| formula | space group | system | functional | remark | result |
|---|---|---|---|---|---|
| As1 Pt3 Sr1 | #129 | (201)-oriented surface | an ML model of the study of adsorption in HSE06 (starting from r2SCAN's structures) | - | HSE06 ΔE_ads(S) -1.71 eV |
| Cu1 Li1 O1 | #139 | interstitial copper (Cu(i)) | ML-HSE | further charges may be stable | E(1+/0) - E_VBM 1.00 eV |
| bilayer PbO | - | - | ML-r2SCAN+rVV10 | this method failed a lab check | ideal work of separation 0.352 J m⁻² |
| melt-quenched amorphous Sn18.5Al9.7W4Si1.3O66.4 | - | - | ML-r2SCAN+rVV10 | a learned potential made the glass | energy of formation -2.21 eV atom⁻¹ |
| CrNi3V8O28 | R-3 | - | ML-r²SCAN | - | G 33.2 GPa |
| Ge3 In1 N5 | #187 | (10-10)-oriented surface | ML-r²SCAN | - | VBM depth below vacuum 5.33 eV |
| RuAl(110)/B2O3(01−11) interface | - | - | ML-r2SCAN+rVV10 | this method failed a lab check | work of separation W_sep 0.45 J m⁻² |
| Al5 Be13 Lu1 Np1 Ru6 | #65 | - | ML-r²SCAN | - | bulk modulus B 154 GPa |
| C1 Si4 Ta1 Ti5 Zn1 Zr1 | #123 | - | ML-GGA-PBEsol | - | intrinsic resistivity at 300 K 63 micro-ohm cm |
| In(101)/trigonal Pr2O3(0001) junction | - | - | ML-r2SCAN+rVV10 | this method failed a lab check | work of separation W_sep 0.58 J m⁻² |
| V2GaC(0001)/LiF(100) interface | - | - | ML-r2SCAN+rVV10 with HSE06 band edges | this method failed a lab check | n-type Schottky barrier 5.05 eV |
| monolayer Bi2Se3/Bi(0001) | - | - | ML-r2SCAN+rVV10 | - | unrelaxed work of separation W_sep 0.34 J m⁻² |
| In0.1875Ga0.8125As0.625Sb0.375/In0.9375Al0.0625As0.5P0.5 on GaAs(001) | - | - | ML-HSE06 + spin-orbit coupling | this method failed a lab check | ΔEv (In0.1875Ga0.8125As0.625Sb0.375 relative to In0.9375Al0.0625As0.5P0.5) 0.62 eV |
| YS3 | P4/nmm | (110) surface | ML-r²SCAN | - | surface energy 0.31 J m⁻² |
| Pb(111)/ZnSe(111)B interface, lattice match 2 | - | - | ML-r2SCAN+rVV10 with HSE06 band edges | this method failed a lab check | n-type Schottky barrier 1.09 eV |
| ditantalum silicide (Ta2Si) | #140 | - | ML-r²SCAN | - | average linear thermal expansion coefficient at 300 K 5.6 ppm/°C |
| a-SiO2/a-HfO2 (Tl oxide layer, 10.9×10¹⁴ cations cm⁻²) | - | - | ML-r²SCAN | a learned potential made the glass; this method failed a lab check; the HfO2 is largely crystalline | Vth shift -1.157 V |
| Ge6 O20 Pt1 Ti3 | #122 | - | ML-r²SCAN | - | κL (avg., isotopically pure, 300 K, r2SCAN-BTE) 9.0 W/mK |
| Ag2 Hg1 S4 Si1 | #31 | - | ML-r²SCAN | - | κL (avg., isotopically pure, 300 K, r2SCAN-BTE) 0.43 W/mK |
| C7H6BNO2 | #14 | (10-2)-oriented surface, from the bulk band edges | ML-r²SCAN | - | VBM depth below vacuum 5.84 eV |
| LaTaO4/Ge7Sn gate stack | - | - | ML-r2SCAN with hybrid band edges | a learned potential made the glass; this method failed a lab check | ΔEc (LaTaO4 relative to Ge7Sn) 2.89 eV |
| Ga2 K1 Nb1 O6 | #194 | - | ML-HSE | - | static relative permittivity 13.0 |
| film of LaSe on AlN(000-1) | - | - | ML-r²SCAN | - | interfacial energy γ 1.81 J m⁻² |
| Si/In0.125Al0.3125Ga0.5625P0.875Sb0.125 interface, (001) orientation, at the in-plane lattice constant of Si0.75Ge0.25 | - | - | ML-HSE06 + spin-orbit coupling | this method failed a lab check | ΔEc (In0.125Al0.3125Ga0.5625P0.875Sb0.125 relative to Si) 0.48 eV |
| Li1 Pt2 Se4 | #10 | (001)-oriented surface | ML-r²SCAN | - | VBM depth below vacuum 4.56 eV |
| Al1 Cu1 O6 Si2 | #15 | - | ML-r²SCAN | - | electron effective mass 0.60 m_0 |
| barium pyrovanadate (Ba2V2O7) | #36 | migration of the barium vacancy, ion charge: 2, path: the easiest | ML-r2SCAN on a learned potential's paths | - | migration energy barrier 1.43 eV |
| anti-bixbyite magnesium nitride | - | boron interstitial (B(i)), in the growth that favours it most | ML-r2SCAN with HSE06 band edges | further charges may be stable | formation energy for EF in the middle of the band gap 1.35 eV |
| Ca3 Ga10 Mn4 Pd6 Zr5 | #123 | - | ML-r²SCAN | - | intrinsic resistivity at 300 K 86 micro-ohm cm |
| Ba3 Te10 Y4 | #102 | - | ML-PBEsol + spin-orbit coupling | - | intrinsic resistivity at 300 K 36.9 micro-ohm cm |
| Zn2Ga3Sb3P2 | C2 | - | ML-DD-r2SCANH with spin-orbit coupling | - | estimated energy gap 1.09 eV |
| Pnma Pd3B(001) on Pm-3m RbHgF3(110) | - | - | ML-r2SCAN+rVV10 with HSE06 band edges | this method failed a lab check | n-type Schottky barrier 0.39 eV |